Machine-learning estimates, not calculations

orthorhombic vanadium monoboride (010) with a tetragonal Ti₅Se₄(110) overlayer; ML-r²SCAN+rVV10; ideal work of separation (W_sep) 2.44 J/m²
chalcopyrite silver gallium telluride (110) with a half-Heusler TaRuSb(110) overlayer; ML-r²SCAN+rVV10; ideal work of separation (W_sep) 1.98 J/m²
monoclinic Ni₃Sn₄(001) with a cubic cobalt monosilicide (100) overlayer; ML-r²SCAN+rVV10; ideal work of separation (W_sep) 2.42 J/m²
orthorhombic palladium tetrafluoride (010) with a CuAu-I-type platinum manganese (101) overlayer; ML-r²SCAN+rVV10 (remark: this method failed a lab check: work of separation); ideal work of separation (W_sep) 4.17 J/m²
rhombohedral cesium oxide (0001) with an orthorhombic Sr₃GeO(001) overlayer; ML-r²SCAN+rVV10; ideal work of separation (W_sep) 0.35 J/m²
Pbcn V2C(010) on P-3m1 Ta2C(10-10); ML-r²SCAN+rVV10; ideal work of separation (W_sep) 5.87 J/m²
rhombohedral lanthanum aluminate (112̄0) with a tetragonal titanium aluminide (101) overlayer; ML-r²SCAN+rVV10 (remark: this method failed a lab check: work of separation); ideal work of separation (W_sep) 1.78 J/m²
rosiaite-type lead metaantimonate (112̄0) with a cubic HoTl(110) overlayer; ML-r²SCAN+rVV10 (remark: this method failed a lab check: work of separation); ideal work of separation (W_sep) 3.53 J/m²
rhombohedral gallium oxide (0001) with a trigonal aluminum phosphate (0001) overlayer; ML-r²SCAN+rVV10; ideal work of separation (W_sep) 2.23 J/m²
trigonal magnesium chloride (0001) with a hexagonal vanadium phosphide (101̄0) overlayer; ML-r²SCAN+rVV10 (remark: this method failed a lab check: work of separation); ideal work of separation (W_sep) 0.2 J/m²
Sr(001) on HfN(001) (rock salt structure); ML-r²SCAN+rVV10 (remark: this method has passed no lab check, and failed one on pairs that react); separation work 1.05 J/m²
face-centered cubic palladium(100) with an orthorhombic V₃B₄(001) overlayer; ML-r²SCAN+rVV10; ideal work of separation (W_sep) 4.64 J/m²